# Estimates from a network trained on simulations for materials that may not exist (not simulated directly)

[ML-r2SCAN+rVV10] MoHf₃P₅ (P3̄): predicted electronic band gap = 0.00 eV
[ML-DFT-r2SCAN] Sc₈IrIn₂ (C2/m): free-carrier plasma frequency = 1.54 eV
[ML-r2SCAN with HSE06 band edges] Hg2Ge2AsP3 (C2), Li on Hg's site, in the growth that favours it most (remark: further charges may be stable): formation energy ΔEf with the Fermi level at the center of the bandgap = 0.51 eV
[ML-r2SCAN+rVV10] C₁₆H₁₂ClN₃S (P1̄): mh* = 8.5 m_0
[ML-DFT-HSE06] MnSeS (P6₃mc), Ho-for-Mn substitution (Ho_{Mn}) (remark: further charges may be stable; 4f levels left out): (0/-1) CTL above the VBM = 0.10 eV
[ML-r2SCAN+rVV10] LiZrCl₆ (C2/m): mh* = 3.4 m_0
[ML-DFT-r2SCAN] VNi3 on Ga2AsP(001): interface energy = 0.79 J m⁻²
[ML-r2SCAN+rVV10 with HSE06 band edges] Fm-3m Ag(110) on Pn-3m SiC2N4(111) (remark: this method failed a lab check): Schottky barrier to the conduction band = 3.10 eV
[ML-DFT-HSE06] SrAl2Te2SeS (R3m), S on Te's site (remark: further charges may be stable): (0/-1) CTL above the VBM = 2.70 eV
[an ML model of a learned potential] As₁₇Sb₆Se₃₁Te₄₆ glass: density (d) = 5.21 g/cm³
[ML-r2SCAN+rVV10] amorphous As4Se96 (remark: a learned potential made the glass): elastic modulus = 11.5 GPa
[ML-DFT-r2SCAN] Nd2NiSn (Cmcm): free-carrier plasma frequency = 2.36 eV